Estimates, from a fitted model

# ML-estimated bulk modulus B [GPa]; ML-estimated CTE [10⁻⁶/K]; ML-estimated formation energy [eV/atom]; ML-estimated characteristic Debye temperature [K]
ReI4 [P2/c, no. 13] 13.4 28.7 -0.13 104
SrCuSb2 [P4/nmm, no. 129] 54 17.4 -0.61 227
Ag2PtS2 73 12.2 -0.24 162
Dy2Zr2O7 169 8.7 -3.8 517
In1.9Sn0.1O3.104 174 9.2 -1.9 417
Zr0.023V0.2002Cr1.8018Se3 64 10.9 -0.73 277
Ti3Si 127 9.7 -0.52 436
V6Sn2O 157 11.2 -0.61 351
Y0.6Bi0.4S 59 12.0 -1.7 214
COSn2 [P6_3/mmc, no. 194] 61 12.6 -0.40 247
Li3CeN2 82 15.9 -1.0 519
Co0.96Zn0.04O 175 12.6 -1.3 496
NaZn1.16Sn0.84O4 100 14.1 -1.8 399
SmH18Cl3O9 23.7 27.3 -1.3 314
Pr6Se4ClN3 69 10.9 -2.1 247
Y2MgSi2 79 11.6 -0.77 448